Compound & Functional & Remark & Wad (capped at 2γ_metal) [J/m^2] \\
\hline
Pt (111)/BaO (001) (rock salt structure) interface & ML-r2SCAN+rVV10 & this method failed a lab check & 1.2 \\
Sb (0001)/LiNbO3 (11−20) (lithium niobate structure) interface & ML-r2SCAN+rVV10 & this method failed a lab check & 0.30 \\
Ta (110)/TiN (001) (rock salt structure) interface & ML-r2SCAN+rVV10 & this method failed a lab check & 2.9 \\
CuZn (110)/YSi (111) (CrB structure) interface & ML-r2SCAN+rVV10 & this method failed a lab check & 2.3 \\
Ta (110)/CaWO4 (001) (scheelite structure) interface & ML-r2SCAN+rVV10 & this method failed a lab check & 1.7 \\
Cu (001)/PdSi (011) (MnP structure) interface & ML-r2SCAN+rVV10 & this method failed a lab check & 2.9 \\
Fe (110)/C (0001) (graphite structure) interface & ML-r2SCAN+rVV10 & this method failed a lab check & 0.7 \\
Ta (110)/CeO2 (111) (fluorite structure) interface & ML-r2SCAN+rVV10 & this method failed a lab check & 2.9 \\
CuAu (101)/Ta-terminated TaN (10−11) (tungsten carbide structure) interface & ML-r2SCAN+rVV10 & this method failed a lab check & 2.8 \\
Bi (0001)/PtCoO2 (01−12) (delafossite structure) interface & ML-r2SCAN+rVV10 & this method failed a lab check & 0.6 \\
Ru(0001) on Li3PO4(010) (lithiophosphate structure) & ML-r2SCAN+rVV10 & this method failed a lab check & 0.7 \\
Nb(110) on Ta-ended TaN(10−11) (tungsten carbide structure) & ML-r2SCAN+rVV10 & this method failed a lab check & 4.2 \\
Zr (0001)/N-terminated TaN (11−21) (ε-TaN structure) interface & ML-r2SCAN+rVV10 & this method failed a lab check & 4.1 \\
CoAl (110)/SrHfO3 (001) (orthorhombic perovskite structure) interface & ML-r2SCAN+rVV10 & this method failed a lab check & 1.6 \\
Pd(001) on Y2SiO5(−111) (X2 oxyorthosilicate structure) & ML-r2SCAN+rVV10 & this method failed a lab check & 1.3 \\
Ni (111)/KCl (001) (rock salt structure) interface & ML-r2SCAN+rVV10 & this method failed a lab check & 0.46 \\